Predictions of a model fitted to DFT (not simulated directly):

Compound	Symmetry	Theory	Color coordinate L*
Ta3Li4TeS3O	#194	ML-r2SCAN meta-GGA	66.3